Estimated by a model fitted to DFT

Crystal, Symmetry, System, Theory, Remark, Result
tungstenite (tungsten disulphide), P63/mmc, Lu atom occupying a W lattice site complexed with a missing W atom, surrogate HSE06 hybrid DFT, shallow levels aren't counted, ε(3-/2-) − Ev 1.31 eV
In2O3, Ia-3, "H migration by the interstitial mechanism, bixbyite, charge +1", ML-r2SCAN meta-GGA, -, migration barrier 0.98 eV
monoclinic zirconium oxide, P21/c, Al atom occupying a Zr lattice site complexed with an In atom occupying a Zr lattice site, ML-HSE06 hybrid DFT, -, complex binding energy (positive = bound) for neutral defects 1.53 eV
wurtzite gallium(III) nitride, P63mc, Sn atom occupying a Ga lattice site complexed with an interstitial C atom, ML-predicted HSE06 hybrid DFT, shallow levels aren't counted, ε(0/+) − Ev 2.33 eV
tetragonal SrTiO3, I4/mcm, P on Ti's site next to Si on Sr's site, estimated HSE06 hybrid DFT, -, complex binding energy (positive = bound) for P_Ti^{0} + Si_Sr^{0} ⇌ (P_Ti-Si_Sr)^{0} 0.38 eV
rhombohedral lanthanum aluminum oxide, R-3c, Mg atom occupying an Al lattice site complexed with a W atom occupying an Al lattice site, ML-estimated HSE06 hybrid DFT, shallow levels aren't counted, ε(0/+) − Ev 3.6 eV
alpha-quartz silicon dioxide, -, Ba atom occupying a Si lattice site complexed with an interstitial Na atom, surrogate HSE06 hybrid DFT, -, complex binding energy (positive = bound) for Ba_Si^{0} + Na_i^{+} ⇌ (Ba_Si-Na_i)^{+} 1.22 eV
h-BN, P63/mmc, Mn on B's site next to interstitial F, estimated HSE06 hybrid DFT, shallow levels aren't counted, Ec − ε(-/0) 3 eV
4H-silicon carbide, -, Ti atom occupying a C lattice site complexed with an interstitial Fe atom, ML-estimated HSE06 hybrid DFT, -, complex binding energy (positive = bound) for Ti_C^{+} + Fe_i^{+} ⇌ (Ti_C-Fe_i)^{2+} 0.71 eV
wurtzite AlN, P63mc, Mg on Al's site next to Te on N's site, surrogate HSE06 hybrid DFT, -, complex binding energy (positive = bound) for Mg_Al^{0} + Te_N^{+} ⇌ (Mg_Al-Te_N)^{+} 1.63 eV
HfSiO4, I41/amd, Mo on Hf's site next to a vacancy of O, surrogate HSE06 hybrid DFT, shallow levels aren't counted, ε(4-/3-) − Ev 7.07 eV
ZrN (zirconium mononitride), Fm-3m, "Ru–vacancy pair moving on the N sublattice, rock-salt", surrogate r2SCAN meta-GGA, -, migration barrier 4 eV